Output of a DFT surrogate for materials that may not exist (not simulated directly)

We ran ML-DFT (r2SCAN) on Rb2Pb2Ge2O7 (P-3) (remark: without LO-TO splitting) and found that its highest phonon wavenumber at q = 0 (without LO–TO splitting) is 853 cm^-1.
We ran ML-HSEsol on AgAs2KTh (P-3m1) (remark: without LO-TO splitting) and found that its highest phonon wavenumber at q = 0 (without LO–TO splitting) is 190 cm^-1.
We ran ML-r²SCAN0 on MgO6SrTaY (Pc) (remark: without LO-TO splitting) and found that its highest phonon wavenumber at q = 0 (without LO–TO splitting) is 806 cm^-1.
When MnO8P2PbZn (P-1) is calculated with ML-r²SCAN+U (remark: without LO-TO splitting), the highest phonon wavenumber at q = 0 (without LO–TO splitting) is 1120 cm^-1.
We ran ML-DFT (r2SCAN) on ordered Hf0.25Ti0.75O (Cmmm) (remark: without LO-TO splitting) and found that its highest phonon wavenumber at q = 0 (without LO–TO splitting) is 578 cm^-1.
We ran ML-r²SCAN0 on B2K3O6Y (P-3m1) (remark: without LO-TO splitting) and found that its highest phonon wavenumber at q = 0 (without LO–TO splitting) is 1346 cm^-1.
We ran ML-DFT (r2SCAN) on In3Tc (P42/mnm) (remark: without LO-TO splitting) and found that its highest phonon wavenumber at q = 0 (without LO–TO splitting) is 252 cm^-1.
We ran ML-r²SCAN+rVV10 on Sr3P2 (Pnma) (remark: without LO-TO splitting) and found that its highest phonon wavenumber at q = 0 (without LO–TO splitting) is 264 cm^-1.
When Cu2InKS4 (I-4) is calculated with ML-r²SCANh (remark: without LO-TO splitting), the highest phonon wavenumber at q = 0 (without LO–TO splitting) is 346 cm^-1.
We ran ML-hybrid DFT (HSE06) on LaPoTaO6 (P21/c) (remark: without LO-TO splitting) and found that its highest phonon wavenumber at q = 0 (without LO–TO splitting) is 816 cm^-1.
We ran ML-DFT (r2SCAN) on As2B2O17Rb2Si5 (Cm) (remark: without LO-TO splitting) and found that its highest phonon wavenumber at q = 0 (without LO–TO splitting) is 1316 cm^-1.
We ran ML-r²SCAN+rVV10 on InLaSTe2 (P21) (remark: without LO-TO splitting) and found that its highest phonon wavenumber at q = 0 (without LO–TO splitting) is 303 cm^-1.
We ran ML-r²SCAN+rVV10 on F8O2P2Zn (P-1) (remark: without LO-TO splitting) and found that its highest phonon wavenumber at q = 0 (without LO–TO splitting) is 1153 cm^-1.
When FeSn4 (Ccce) is calculated with ML-DFT (r2SCAN) (remark: without LO-TO splitting), the highest phonon wavenumber at q = 0 (without LO–TO splitting) is 210 cm^-1.
We ran ML-DFT (r2SCAN) on O5TeZn2 (P21) (remark: without LO-TO splitting) and found that its highest phonon wavenumber at q = 0 (without LO–TO splitting) is 781 cm^-1.
When BiCaCuMn6O17 (P-1) is calculated with ML-r²SCAN+U (remark: without LO-TO splitting), the highest phonon wavenumber at q = 0 (without LO–TO splitting) is 724 cm^-1.